Estimates, from a fitted model

# ML-estimated enthalpy of formation [eV per atom]; ML-estimated thermal conductivity [W/(cm K)]; ML-estimated Debye temperature θ_D [K]; ML-estimated bulk modulus B [GPa]
Bi3 F10 O1 Tm1 = -2.8, 0.0073, 270, 75
Sr3Bi2Cl12 = -2.0, 0.0052, 190, 28.8
Ba3 Bi2 O17 Se3 Te1 = -1.7, 0.0115, 280, 64
Cs1 P3 (I4/mcm) = -0.38, 0.0162, 160, 12.4
Ga1 V1 Zn2 = -0.17, 0.451, 410, 114
Au2 Sb1 = -0.02, 0.255, 170, 105
Br3 Hg1 Rb1 = -1.2, 0.00382, 130, 19.2
As1 Cu3 Se3 = -0.19, 0.0070, 180, 36.4
Li1 Mn1 N1 = -0.58, 0.091, 570, 86
La1 Pd2 = -0.8, 0.223, 220, 108
Ge4 Pd17 = -0.36, 0.276, 260, 174
Ga1 H6 Y1 = -0.19, 0.0304, 440, 44.4
Pt4Si = -0.40, 0.242, 240, 247
Au2 Se4 Sr1 = -0.66, 0.0078, 160, 37.2
K3 Mo2 Na1 S8 = -1.0, 0.0128, 200, 17.0
Li1 Os1 Si2 = -0.46, 0.176, 400, 154
Cr1 S2 = -0.76, 0.132, 380, 59
ErVS4 = -1.4, 0.0224, 270, 60
Cu3BiS4 = -0.29, 0.0179, 240, 71
Al2 Sr3 = -0.21, 0.0111, 220, 26.1
O3 Sc1 Tm1 = -3.9, 0.0292, 510, 176
As2 O1 = -0.66, 0.052, 240, 22.7
P1 Pt1 = -0.57, 0.197, 270, 186
Na2 O3 Ti1 = -2.7, 0.0285, 470, 65
Fm-3m CuO0.9S0.1 = -0.80, 0.0193, 260, 87
Pmn21 Li3MoO3Br = -2.1, 0.0338, 330, 35.2
Br6 K2 Ti1 = -1.7, 0.0061, 150, 14.8
Ni5 Sb3 (Pnma) = -0.28, 0.209, 300, 135
S3 Se1 Sr1 (P21/m) = -1.0, 0.0103, 240, 31.8
Cu1 S2 Sr1 = -1.3, 0.0155, 300, 58
Ag1 Na1 Se2 (I-42d) = -0.54, 0.0065, 170, 27.7
Li3 Sb1 Se4 (I-42m) = -0.9, 0.0237, 210, 27.4